{"formula": "Y2Nb3Si4", "sg": "P41212", "xc": "ML-hybrid DFT (HSE06)", "predicted band gap [eV]": 0.00}
{"formula": "Fe15O16", "sg": "P1", "xc": "ML-r2SCAN+U", "remark": "without LO-TO splitting", "highest zone-center phonon frequency [cm-1]": 574}
{"formula": "amorphous Hf68Sr22Ti10 oxynitride with 18% N", "xc": "ML-r2SCAN with HSE06's shift", "remark": "a learned potential made the glass; this method failed a lab check", "predicted Tauc gap [eV]": 3.73}
{"formula": "USiH", "sg": "Cmcm", "case": "(021) slab", "xc": "ML-DFT (r2SCAN)", "work function [eV]": 3.95}
{"formula": "Fd-3m MgAl2O4(111) on P42/ncm AuBr(001)", "xc": "ML-r2SCAN+rVV10 with HSE06 band edges", "valence offset (film less substrate) [eV]": -0.52}
{"formula": "Y2C contact on ZnO(10-10)", "xc": "ML-DFT (r2SCAN)", "interface energy [J/m²]": -6.17}
{"formula": "As41Ga13Se30Te16 glass", "xc": "ML-r2SCAN+D3", "remark": "a learned potential made the glass", "formation energy [eV/atom]": -0.11}
{"formula": "Hf2Ge3Te3Pt2", "sg": "R-3", "xc": "ML-r2SCAN+rVV10", "predicted band gap [eV]": 0.00}
{"formula": "SrZnAl2S5", "sg": "P2_1", "case": "zinc–aluminum anti-site defect pair, charge: 0", "xc": "ML-r2SCAN+rVV10", "energy to exchange two nearby atoms [eV]": 0.90}
{"formula": "CsLiRhF5", "sg": "C2/c", "xc": "ML-hybrid DFT (HSE06)", "predicted band gap [eV]": 3.47}
{"formula": "Ge33Si35Se32 glass", "xc": "ML-r2SCAN+rVV10", "remark": "a learned potential made the glass", "formation energy [eV/atom]": -0.04}
{"formula": "K0.5Ag0.5TaO3/KNbO3 heterostructure on a (001) KNb0.5Sb0.5O3 substrate", "xc": "an ML model of a dielectric-dependent hybrid + SOC", "remark": "this method failed a lab check", "hole barrier from the first layer into the second [eV]": 0.08}
{"formula": "Te10Se90 glass", "xc": "an ML model of a learned potential", "density [g/cm³]": 4.28}
{"formula": "C8H8N2O3", "sg": "P-1", "xc": "ML-r2SCAN+rVV10", "formation energy [eV/atom]": -0.24}
{"formula": "Zn2MnSe3", "sg": "Cc", "xc": "ML-DFT (r2SCAN)", "shear modulus [GPa]": 23.6}
{"formula": "Hf3Al", "sg": "P6_3/mmc", "case": "aluminum–hafnium anti-site defect pair, charge: 0", "xc": "ML-DFT (r2SCAN)", "energy to exchange two nearby atoms [eV]": 1.41}
{"formula": "CsTaW6S14", "sg": "P-6", "case": "(21-31) slab", "xc": "ML-r2SCAN+rVV10", "ionization energy [eV]": 4.59}
{"formula": "NbRhCu4", "sg": "F-43m", "case": "(111) surface", "xc": "ML-DFT (r2SCAN)", "surface energy [J/m2]": 2.08}
{"formula": "YInO3/CaSnO3 on LaInO3(001)", "xc": "an ML model of a dielectric-dependent hybrid + SOC", "remark": "this method failed a lab check", "hole barrier from the first layer into the second [eV]": 0.76}
{"formula": "Mg3HgTe4", "sg": "P-43m", "case": "Hg_i", "xc": "ML-hybrid DFT (HSE06)", "remark": "further charges may be stable", "transition level above valence band (+1/0) [eV]": 1.54}
{"formula": "PdV3O9", "sg": "C2/c", "xc": "ML-hybrid DFT (HSE06)", "electronic permittivity": 5.20}
{"formula": "Cs2TlRhF6", "sg": "Fm-3m", "xc": "ML-DFT (r2SCAN)", "hole mass [m_e]": 15.3}
{"formula": "Fe81H16La3 glass (2.163 g/cm3)", "xc": "ML-r2SCAN+rVV10", "remark": "a learned potential made the glass", "Young's modulus [GPa]": 142}
{"formula": "YAl3Si3", "sg": "R-3", "xc": "ML-DFT (r2SCAN)", "formation energy [eV/atom]": -0.25}
{"formula": "Mg3Be2CoIrS8", "sg": "P-1", "case": "T = 300 K", "xc": "ML-DFT (r2SCAN)", "isotopically pure lattice thermal conductivity [W/(m K)]": 6.3}
{"formula": "Cu4PtO5", "sg": "P2/m", "xc": "ML-DFT (r2SCAN)", "remark": "without LO-TO splitting", "highest zone-center phonon frequency [cm-1]": 646}
{"formula": "KDySe4", "sg": "P4/nbm", "xc": "ML-r2SCAN+rVV10", "hole mass [m_e]": 0.44}
{"formula": "β-Al0.75In0.5Ga0.75O3/β-Al1.5In0.5O3 heterostructure on a (010) β-Al1.25In0.5Ga0.25O3 substrate", "xc": "an ML model of a dielectric-dependent hybrid + SOC", "remark": "this method failed a lab check", "electron barrier from the first layer into the second [eV]": 0.86}
{"formula": "rhombohedral Ba2PCl(10-14)/M'-GdTaO4(010) stack", "xc": "ML-r2SCAN+rVV10", "remark": "this method failed a lab check", "work of separation [J/m²]": 0.67}
{"formula": "Ga2V3S6", "sg": "P-3m1", "xc": "ML-DFT (r2SCAN)", "formation energy [eV/atom]": -1.05}
{"formula": "CuHgMn2O6", "sg": "P-1", "xc": "ML-hybrid DFT (HSE06)", "predicted band gap [eV]": 2.64}
{"formula": "AgAlSi3O8", "sg": "P-1", "xc": "ML-DFT (r2SCAN)", "bulk modulus [GPa]": 62}